Estimates only: a machine-learned model predicted what each named method would give, and no value below is a calculation or measurement. Some random noise has been added.

Surrogate r²SCAN | germanium on the Si sublattice at the Si (110) face beneath a layer of ScAg (remark: an idealized interface) | segregation energy per atom (most stable interface position minus a position inside the semiconductor) | -0.08 eV
Surrogate r²SCAN puts the bulk-to-interface transfer energy (dopant energy at the best interface site minus that in the semiconductor) for boron on a host lattice site at the junction of Sn (white tin) and SiGe (110) (remark: an idealized interface) at -0.4 eV.
What does surrogate r²SCAN give for the interfacial segregation energy (energy at the preferred interface site, taking the semiconductor interior as zero) of the V3B2 (relaxed from COD 1510850)/Si (001) interface with one copper atom in an interstitial position (remark: an idealized interface)? -1.7 eV.
Q: What is the surrogate r²SCAN interface segregation energy (lowest-energy interface site minus semiconductor bulk site) for the carbon interstitial at the a-Ga2O3/Ge (001) interface (remark: an idealized interface; a learned potential made the glass)? A: -1.9 eV.
In this work, the segregation energy (negative when the best interface site is more stable than a site inside the semiconductor) for the Zn_i defect placed at the CaGe2-on-Si (111) interface (remark: an idealized interface) at the surrogate r²SCAN level is -0.5 eV.
The entry for bismuth at a site normally held by Ge sitting between the Rh film and the Ge (110) surface (remark: an idealized interface) records the surrogate r²SCAN segregation energy per atom (most stable interface position minus a position inside the semiconductor) as -1.62 eV.
